{"formula": "RhIrIn2", "sg": "Fm-3m", "case": "Rh and Ir on each other's sites, charge: 0", "xc": "ML-DFT-r2SCAN", "close anti-site pair energy [eV]": 0.0}